Predictions of a model fitted to DFT for materials that may not exist (not first-principles results):

| compound | symmetry | system | functional | remark | result |
|---|---|---|---|---|---|
| Sn6GeO8 | F-43m | - | ML-DFT-HSE06 | - | estimated Eg 2.36 eV |
| Au2GeS3 | Cmc21 | - | ML-r2SCAN and r2SCAN+rVV10 | - | εs 8.2 |
| Cs3Li3CdBr8 | R-3m | - | ML-DFT-HSE06 | - | estimated Eg 4.45 eV |
| AlxGa1−xN (x = 0.5)/In0.3125Al0.1875Ga0.5N on GaN(0001) | - | - | ML-HSE06 + SOC | this method failed a lab check | band offset CBM(second layer) − CBM(first layer) -1.20 eV |
| Lu2Sn2Se5 | P-3m1 | - | ML-DFT-HSE06 | - | estimated Eg 0.97 eV |
| (3-2-12)-oriented Ba6VO12 surface | R-3 | - | ML-DFT-r2SCAN | - | E_surf 0.40 J m⁻² |
| K2BaGeTe4 | I-42m | - | ML-DD-r2SCANH with spin-orbit coupling | - | estimated Eg 1.52 eV |
| monolayer MoSi2N4 on Zn(10-10) | - | - | ML-r2SCAN+rVV10 | - | work per unit area to rigidly separate the interface 0.34 J m⁻² |
| Ag2RuTeO6 | R-3 | neutral O vacancy, O-rich | ML-DFT-HSE06 | - | formation enthalpy 2.29 eV |
| Na4Li2Pb3O9 | Cm | - | ML-DFT-r2SCAN | without LO-TO splitting | top zone-centre optical mode 565 cm^-1 |
| (80-1)-oriented Ga4Ca4NiO9 surface | C2/m | - | ML-DFT-r2SCAN | - | E_vac − E_VBM 3.85 eV |
| (0001)-oriented Sr3(NbO4)2 surface | R-3m | from the bulk band edges | ML-DFT-HSE06 | - | E_vac − E_VBM 5.39 eV |
| CaZrPd2Al2 | P-3m1 | - | ML-DFT-r2SCAN | - | estimated Eg 0.00 eV |
| largely disordered Ru3Zr on top of Al2O3 | - | - | ML-DFT-r2SCAN | a learned potential made the glass | unrelaxed Wad 3.29 J m⁻² |
| MgCoN | Pnma | - | ML-DFT-r2SCAN | - | bulk modulus B0 119 GPa |
| Sr4Sm4Ga3BO16 | P-1 | - | ML-rev-vdW-DF2 | - | E_form -2.97 eV per atom |